Machine-learning estimates, not calculations

When Ga at a Si site beside Be on the Si site in quartz (SiO2) (P3221) is calculated with ML-HSE06, the charge-neutral pair binding energy is 1.52 eV.

When Ga on the Zr sublattice and substitutional W on the Zr site on neighbouring sites in monoclinic ZrO2 is calculated with estimated HSE06, the energy gain upon Ga_Zr(-1) + W_Zr(-1) → Ga_Zr–W_Zr(-2) is -0.02 eV.

When Mg on In's site next to interstitial Li in InGaZnO4 (P2/m) (an ordered alloy) is calculated with ML-HSE06, the binding energy (positive if they attract) (Mg_In(-1) + Li_i(+1) → Mg_In–Li_i(0)) is 0.56 eV.

When Se on Si's site next to interstitial K in diamond cubic Si (Fd-3m) is calculated with ML-estimated HSE06, the energy released by the reaction Se_Si(0) + K_i(+1) → Se_Si–K_i(+1) is 0.53 eV.

When O on Si's site next to interstitial Cr in 4H-SiC is calculated with surrogate HSE06, the equilibrium binding energy at mid-gap is 1.97 eV.

We ran ML-estimated HSE06 on the S_O-C_i complex in bixbyite In2O3 and found that its binding energy (positive if they attract) (S_O(0) + C_i(0) → S_O–C_i(0)) is 0.38 eV.

When a zinc atom occupying a boron site beside magnesium on the boron site in bulk hexagonal BN is calculated with ML-predicted HSE06, the neutral-state association energy is 1.33 eV.

We ran estimated HSE06 on the P_O substitutional defect directly beside a single W atom replacing Hf in monoclinic HfO2 and found that its Fermi-level-dependent binding energy at the conduction band's bottom is 0.43 eV.

We ran surrogate HSE06 on Cl substituting for N paired with one In atom in place of a host Ga atom at nearest-neighbour distance in wurtzite GaN and found that its neutral-state association energy is 0.25 eV.

We ran estimated HSE06 on an extra, interstitial H atom next to a Ni_i interstitial in zinc-blende GaAs and found that its binding energy with pair and constituents neutral is 0.71 eV.

We ran ML-HSE06 on Te at a site normally held by O paired with a single C atom replacing O at nearest-neighbour distance in HfZrO4 (Pc) (an ordered alloy) and found that its binding energy of the +8 complex is -0.43 eV.

When C in place of one Ga atom paired with Na on the Ga site in β-Ga2O3 (C2/m) is calculated with ML-predicted HSE06, the charge-neutral pair binding energy is 4.65 eV.